{"formula": "amorphous Y71Nb29 oxide", "xc": "ML-r2SCAN+rVV10", "remark": "a learned potential made the glass", "density [g/cm³]": 5.18}
{"formula": "non-crystalline Hf0.7Sc0.22La0.08O1.85", "xc": "ML-r2SCAN+rVV10", "remark": "a learned potential made the glass", "density [g/cm³]": 8.14}
{"formula": "a-B7Co89Cr4", "xc": "ML-r²SCAN", "remark": "a learned potential made the glass", "density [g/cm³]": 8.63}
{"formula": "amorphous Se75Y25 oxynitride with 50% N", "xc": "ML-r2SCAN+rVV10", "remark": "a learned potential made the glass", "density [g/cm³]": 4.44}
{"formula": "amorphous Ge84Zn16 oxynitride with 19% N", "xc": "ML-r2SCAN+rVV10", "remark": "a learned potential made the glass", "density [g/cm³]": 4.41}
{"formula": "non-crystalline Bi33Se58Si9", "xc": "ML-r2SCAN+rVV10", "remark": "a learned potential made the glass", "density [g/cm³]": 5.76}
{"formula": "non-crystalline La63Mo23N12Nb2", "xc": "ML-r²SCAN", "remark": "a learned potential made the glass", "density [g/cm³]": 6.69}
{"formula": "non-crystalline YAlBOxNy (Y:Al:B = 85:9:6, O:N = 51:49)", "xc": "ML-r2SCAN+rVV10", "remark": "a learned potential made the glass", "density [g/cm³]": 4.84}
{"formula": "non-crystalline As27Ga25Sb4Se44", "xc": "ML-r2SCAN+rVV10", "remark": "a learned potential made the glass", "density [g/cm³]": 4.82}
{"formula": "non-crystalline As8Ga23S69", "xc": "ML-r2SCAN+rVV10", "remark": "a learned potential made the glass", "density [g/cm³]": 2.92}
{"formula": "non-crystalline Ge41Se49Sn10", "xc": "ML-r2SCAN+rVV10", "remark": "a learned potential made the glass", "density [g/cm³]": 5.00}
{"formula": "non-crystalline Ta0.44Bi0.33Ge0.23O2.055", "xc": "ML-r2SCAN+rVV10", "remark": "a learned potential made the glass", "density [g/cm³]": 7.31}
{"formula": "non-crystalline SiAlOxNy (Si:Al = 97:3, O:N = 80:20)", "xc": "ML-r2SCAN+rVV10", "remark": "a learned potential made the glass", "density [g/cm³]": 2.43}
{"formula": "non-crystalline Ge37Si39Te24", "xc": "ML-r2SCAN+rVV10", "remark": "a learned potential made the glass", "density [g/cm³]": 4.46}
{"formula": "non-crystalline Se0.8Si0.2", "xc": "ML-r2SCAN+rVV10", "remark": "a learned potential made the glass", "density [g/cm³]": 3.67}
{"formula": "amorphous Ni59Cu41 oxynitride with 45% N", "xc": "ML-r2SCAN+rVV10", "remark": "a learned potential made the glass", "density [g/cm³]": 5.74}